Values estimated by a neural network for real and hypothetical materials (not first-principles results):

Sr₂SeS (space group P4/mmm, #123) was studied in ML-HSE06 hybrid DFT, where its electronic contribution to the dielectric constant equals 4.4.
a CrNbWO₇(010) slab (space group P-1, #2) (from the bulk band edges) was studied in ML-r²SCAN+U, where its ionisation energy equals 6.7 eV.
The (001) surface of Na2BaMgI6 (space group P21) (from the bulk band edges) was studied in ML-r2SCAN meta-GGA, where its ionisation energy equals 6.4 eV.
K2BaCd2H8 (space group R-3m) was studied in ML-r2SCAN meta-GGA, where its CBM effective mass equals 0.7 m_0.
Within ML-r²SCAN with HSE06's shift, amorphous La₃₀.₂Si₅.₆Zn₄O₆₀.₃ (remark: a learned potential made the glass; this method failed a lab check) is found to have an estimated Tauc gap energy ET of 5.0 eV.
ZnGaAsS (space group R3m) was studied in ML-r²SCAN+rVV10, quasi-harmonic to first order, where its mean linear thermal expansion coefficient at 300 K from r2SCAN equals 7 10⁻⁶/K.
An Ag-on-Te substitution (AgTe) in WAs₂Te₂ (space group R3m, #160) was studied in ML-r²SCAN with HSE06 band edges (remark: further charges may be stable), where its (0/-1) acceptor level above the valence band equals 0.5 eV.
Cs₇(CN)I₆ (space group R3, #146) was studied in ML-r2SCAN meta-GGA (remark: without LO-TO splitting), where its highest optical phonon frequency at Γ equals 904 1/cm.